ordered Cd$_{0.75}$Mg$_{0.25}$Se in #215, N$_{Se}$
functional: an ML model of the study of a defect (r²SCAN+rVV10, against HSE06's band edges, with one trapped carrier's self-interaction removed)
remark: further charges may be stable
defect formation enthalpy at mid-gap E$_{F}$ under the growth conditions most favourable to the defect: 2.69 eV

AlGaN$_{2}$ (000$\bar{1}$) contacted by RhBi$_{2}$
functional: ML-r²SCAN with HSE06 band edges
remark: this method failed a lab check
n-SBH: 2.86 eV